Surrogate-model predictions

At the ML-estimated HSE06 level, the P-on-Ga substitution and Si at a site normally held by Ga side by side in wurtzite GaN shows a binding energy (positive if they attract) (Fermi level at mid-gap) of -0.94 eV.
At the estimated HSE06 level, a complex of a La_Zn substitution and a V_Zn vacancy in zincite (ZnO) shows an energy gain upon La_Zn(+1) + v_Zn(0) → La_Zn–v_Zn(+1) of 0.87 eV.
At the estimated HSE06 level, Ta on Al's site next to Zn on Al's site in θ-Al2O3 shows a stabilization energy of the pair in Ta_Al(0) + Zn_Al(-1) → Ta_Al–Zn_Al(-1) of 0.19 eV.
At the ML-estimated hybrid DFT (HSE06) level, the complex formed by a vanadium interstitial defect and Y-site Ca in C-type yttria (remark: shallow levels aren't counted) shows a (2−/1−) level's depth below the conduction band minimum of 0.07 eV.